Formula	Space group	Functional	Total (electronic + ionic) dielectric constant
GeIn2S4	#62	ML-DFT-r2SCAN	17.8
Cs6Y5Np2Sc3Te18	#4	ML-r²SCAN and r²SCAN+rVV10	13.3
radium calcium bismuth oxide (Ra2Ca2Bi2O)	#139	ML-DFT-r2SCAN	21.8
Sr4Ga2Bi4PbO14	Cmc21	ML-r²SCANh	24.0
RhBO3	#167	ML-DFT-r2SCAN	8.8
SSe2	#5	ML-r²SCAN and r²SCAN+rVV10	8.2
lanthanum aluminum oxide (La3AlO6)	#36	ML-r²SCANh	16.8
calcium yttrium tungsten oxide (Ca2YWO6)	#12	ML-r²SCAN+U, with HSE06's ε∞	28.5